Surrogate-model predictions for possibly hypothetical materials

ML-DFT-r2SCAN predicts that the (001) surface of KPdGa6 (P4/nmm) has a work function φ of 2.1 eV.
ML-DFT-r2SCAN gives LaAu₃Ga₄(211) (No. 123) a work function φ of 4.1 eV.
ML-DFT-r2SCAN predicts that Si₂Rh₂CuGa₇(101) (No. 5) has a work function φ of 4.5 eV.
ML-r²SCAN+rVV10 gives the (010) surface of Nd2Au2Hg (Immm) a work function φ of 3.8 eV.
ML-DFT-r2SCAN gives the (101) surface of Cr8Rh (I4/mmm) a work function φ of 3.9 eV.
ML-DFT-r2SCAN gives Mo₃OsIr₃(101̄1) (No. 176) a work function φ of 4.6 eV.
ML-r²SCAN+rVV10 predicts that the (001) surface of BiScSe (P4/nmm) has a work function φ of 4.8 eV.
ML-DFT-r2SCAN gives Ga₂Co₅Sn₂Ge₃Au₃(110) (No. 46) a work function φ of 4.6 eV.
ML-DFT-r2SCAN predicts that LaNi₂Ga₃(010) (No. 63) has a work function φ of 3.7 eV.
ML-r²SCAN+rVV10 predicts that AuMg₂SbP(105) (No. 107) has a work function φ of 4.4 eV.
ML-DFT-r2SCAN predicts that barium ditelluride(101̄0) (No. 191) has a work function φ of 4.4 eV.
ML-DFT-r2SCAN gives TaNb₂W₃(101) (No. 123) a work function φ of 3.9 eV.